# Learned estimates of DFT results for known or invented materials (not first-principles results)

triclinic Sc2Ta5C3I5O3 (P1, #1) | ML-r²SCAN | bulk modulus B 40.5 GPa
melt-quenched amorphous Si0.55Al0.25Sc0.1Ti0.1O1.825 | ML-r²SCAN (remark: a learned potential made the glass) | predicted band gap (tail states included) 3.30 eV
melt-quenched amorphous Ge10In34Te56 | ML-r2SCAN with HSE06's shift (remark: a learned potential made the glass; this method failed a lab check) | predicted Eg (Tauc) 0.72 eV
orthorhombic Ba3SnZrS6 (Pca2_1, #29) | ML-r²SCAN | bulk modulus B 41.9 GPa
Bi (0001)/Sr-terminated SrHfO3 (101) | ML-r2SCAN+rVV10 (remark: this method failed a lab check) | separation work 0.38 J m-2
amorphous S95Al5 oxynitride with 11% N | an ML model of a learned potential | specific mass 2.92 g cm⁻³
tetragonal LiTa2TlSe3 (I4_1md, #109) | ML-r²SCAN | free-carrier plasma frequency 2.03 eV
monoclinic Hf2Ta2N5 (C2/m, #12) | ML-r²SCAN | elastic shear modulus 157 GPa
TiWO4 (I41/a), (001) surface, from the bulk band edges | ML-HSE | valence band maximum below the vacuum level 5.56 eV
Cs2KIrF6 (P21212) | ML-r²SCAN | elastic shear modulus 13.3 GPa
Pt (111)/Sr2TiO4 (001) | ML-r2SCAN+rVV10 with HSE06 band edges | electron barrier height 1.41 eV
a-Ba35Ca20Ta36Ti9 | ML-r²SCAN (remark: a learned potential made the glass) | formation energy 0.20 eV per atom
CuS (0001) (P6_3/mmc)/Ca3V2O8 (11-2) (C2/m) Schottky contact | ML-r2SCAN+rVV10 with HSE06 band edges (remark: this method failed a lab check) | electron barrier height 0.85 eV
cubic Se7TcO16 (Fm-3m, #225) | ML-r2SCAN0 | formation enthalpy -0.77 eV per atom
largely disordered Al3Ni gate on a-ZrO2, with 7 interfacial O atoms per nm² | ML-r²SCAN (remark: a learned potential made the glass; this method failed a lab check) | effective workfunction Φ_eff 3.50 eV
Hf5Al2InTc2Au2 (P-6m2) | ML-GGA-PBEsol | ρ(300 K) 71 μΩ-cm